{"compound": "amorphous La54Y31Si15 oxide", "method": "an ML model of a learned potential", "density ρ [g/cm^3]": 5.38}
{"compound": "non-crystalline Te50S23Ge13As7Sb7", "method": "an ML model of a learned potential", "density ρ [g/cm^3]": 4.78}
{"compound": "amorphous Ge25Sb14Se61", "method": "an ML model of a learned potential", "density ρ [g/cm^3]": 4.55}
{"compound": "amorphous Si67Mg24Sc9 oxide", "method": "an ML model of a learned potential", "density ρ [g/cm^3]": 2.48}
{"compound": "non-crystalline S79Si11Se10", "method": "an ML model of a learned potential", "density ρ [g/cm^3]": 2.06}
{"compound": "non-crystalline SiO2-Ta2O5-TiO2 (molar ratio 82.6:8.7:8.7)", "method": "an ML model of a learned potential", "density ρ [g/cm^3]": 3.01}
{"compound": "non-crystalline Se58Ge26Si9S7", "method": "an ML model of a learned potential", "density ρ [g/cm^3]": 3.66}
{"compound": "non-crystalline S65Si26As9", "method": "an ML model of a learned potential", "density ρ [g/cm^3]": 1.87}
{"compound": "non-crystalline Sc2O3–MgO–SrO–SiO2 (32.5 mol% Sc2O3, 29.1 mol% MgO, 22.5 mol% SrO, 15.9 mol% SiO2)", "method": "an ML model of a learned potential", "density ρ [g/cm^3]": 3.68}
{"compound": "amorphous Sr61Si33Mg6 oxynitride with 26% N", "method": "an ML model of a learned potential", "density ρ [g/cm^3]": 3.97}
{"compound": "non-crystalline Se56Ge20Ga15Si9", "method": "an ML model of a learned potential", "density ρ [g/cm^3]": 4.34}
{"compound": "non-crystalline S79Ga21", "method": "an ML model of a learned potential", "density ρ [g/cm^3]": 2.53}
{"compound": "amorphous Si61Al28La11 oxide", "method": "an ML model of a learned potential", "density ρ [g/cm^3]": 2.82}
{"compound": "non-crystalline SiO2–Al2O3–SrO (60 mol% SiO2, 17.6 mol% Al2O3, 22.4 mol% SrO)", "method": "an ML model of a learned potential", "density ρ [g/cm^3]": 2.85}
{"compound": "non-crystalline As36Se29Te29Sb6", "method": "an ML model of a learned potential", "density ρ [g/cm^3]": 4.93}
{"compound": "amorphous Si78Al16Sc6 oxynitride with 9% N", "method": "an ML model of a learned potential", "density ρ [g/cm^3]": 2.43}